Learned estimates of DFT results for real and hypothetical materials (not first-principles results).

We ran ML-r²SCAN+U on LiCaF3 in R3 and found that its vibrational free energy (600 K) is -76 meV/atom. We ran ML-r2SCAN on Sn2Ga5In4 in P2/m and found that its permittivity at 633 nm (ε2) is 23.4. When Mg2Ir2Au3 in C2/m is calculated with ML-r2SCAN, the cohesive energy with spin-orbit coupling is 4.11 eV/atom. We ran ML-r²SCAN+rVV10 with HSE06 band edges on F on O's site in BaBi2O4 in C2/m (in the growth that favours it most) (remark: further charges may be stable) and found that its formation energy with Fermi level at valence band top (charge +1) is -1.94 eV. We ran ML-r²SCAN+U on Ba4SbRh2O9 in P321 and found that its predicted gap slope with log volume is -0.39 eV. We ran ML-r²SCAN+rVV10 shifted to the HSE06 gap on C10H14B2Cl4Ta2O4Pb in P-1 and found that its predicted onset above band gap is 0.079 eV. We ran ML-r²SCAN+U on Be2CaCo2O6 in P2_1/c and found that its largest spin moment within a sphere is 2.75 μB. When CoRh2Zn8 in C2/m is calculated with ML-r2SCAN, the cohesive energy with spin-orbit coupling is 2.66 eV/atom. When CsSbP2O8 in R-3 is calculated with ML-r2SCAN, the reflectance below the gap is 0.0568. When ScKCaF6 in P4_2nm is calculated with ML-r2SCAN, the highest longitudinal phonon frequency at gamma is 584 cm-1. We ran ML-r2SCAN on Pt12Pd18Os5 in Amm2 and found that its Debye temperature is 289 K. We ran ML-r²SCAN+rVV10 with HSE06 band edges on interstitial O in As2Te2O in R-3m (in the growth that favours it most) (remark: further charges may be stable) and found that its formation energy with Fermi level at valence band top (charge +1) is 1.48 eV.